Surrogate-model predictions

ordered crystalline IGZO, interstitial iodine diffusion, q=-1; ML-r²SCAN; migration barrier 0.9 eV
HfSiO4 in I41/amd, As migration by the vacancy mechanism, zircon-type, on O's site, paired with a vacancy of O, charge -1; estimated r²SCAN; migration barrier 4.06 eV
Co in P63/mmc, S migration by the vacancy mechanism, hcp, on Co's site, paired with a vacancy of Co; ML-r²SCAN; migration barrier 0.83 eV
zinc blende boron arsenide, hafnium–vacancy pair moving on the boron sublattice, q=0; surrogate HSE; migration barrier 4.14 eV
zinc selenide (ZnSe), sulfur–vacancy pair moving on the selenium sublattice, q=-2; ML-r²SCAN; migration barrier 2.46 eV
polar orthorhombic hafnia, interstitial selenium diffusion, q=+2; ML-estimated HSE; migration barrier 1.53 eV
β-silicon nitride, interstitial lanthanum diffusion, q=+1; ML-predicted HSE; migration barrier 0.38 eV
corundum aluminum oxide, interstitial yttrium diffusion, q=+3; ML-predicted r²SCAN; migration barrier 3.86 eV